A machine-learned model estimated all of the following values to approximate the stated functional; they are not calculations or measurements. Some random noise has been added.

The binding energy (separated minus paired, all defects neutral) that ML-HSE06 assigns to a defect pair in monolayer MoTe2 with an adsorbed S atom next to an extra F atom on the monolayer is 1.48 eV.
ML-HSE06 defect-pair binding energy (all species neutral, positive for attraction) for a defect pair in ZnSe (F-43m) with Ga on the Zn sublattice next to one Sr atom in place of a host Zn atom: about 0.9 eV.
ML-r2SCAN predicts the segregation energy per dopant atom for Sb occupying one Si site at an interface site in the Cr/Si(111) stack (remark: an idealized interface) to be about -0.8 eV.
The ML-HSE06 data give the stepwise interstitial binding energy for Ge containing the Zr interstitial attached to a vacant site bordered by four Se in substitutional positions (remark: all defects neutral) as 2.2 eV.
For a single Mg atom replacing Si placed at the ZrOs-on-Si(001) interface (remark: an idealized interface), the ML-r2SCAN segregation energy (dopant energy at the best interface site minus that inside the semiconductor) is -2.59 eV.
The binding energy (separated minus paired, all defects neutral) for the Zn adatom paired with an added Al atom on top of the layer at nearest-neighbour distance in monolayer MoSe2, according to ML-HSE06, is 1.3 eV.
The predicted defect binding energy (pair and separate parts all uncharged, positive means bound) for Zr on the Zn sublattice and the In-on-Zn substitution side by side in ZnS (F-43m), using ML-HSE06, is 0.5 eV.
In ML-HSE06, the complex binding energy (sum of the two neutral formation energies minus that of the neutral pair) associated with the nearest-neighbour configuration of substitutional F on the Si site and Cd substituting for Si in silicon is 2.29 eV.
Note on Au(001) on MoB2(10-14) (rhombohedral MoB2 structure) with S at 8.6 atoms per nm² trapped beneath the film (remark: this method has passed no lab check, and failed one on pairs that react): work of separation with ML-r2SCAN+rVV10 is 0.59 J/m2.
When Nb(110) on HfO2(101) (tetragonal zirconia structure) with a sheet density of 5.9e14 Cr atoms per cm² between them (remark: not checked against measurements) is treated with ML-r2SCAN, the work of separation (relaxed separated slabs minus the joined interface, per unit area, with the impurity on its preferred side) is 1.1 J/m2.
The short answer is that the ML-HSE06 trap binding energy (last interstitial only, all species neutral, positive if trapped) for the complex formed when interstitial Ni joins the vacancy-dopant cluster Ga4V in Ge (Fd-3m) is 2.7 eV.
Note on an interstitial Cr atom held at the Sn3V complex in Ge (Fd-3m): capture energy (drop in energy on adding one neutral interstitial to the neutral cluster) with ML-HSE06 is 2.3 eV.
The relaxed work of separation (cost per unit area of detaching the film, with the impurity on the more favourable face) obtained with ML-r2SCAN for an overlayer of Tl(0001) on rhombohedral MoB2-type MoB2(01-12) with a sheet density of 1.2e15 H atoms per cm² at the buried interface (remark: not checked against measurements) is about 0.5 J/m2.
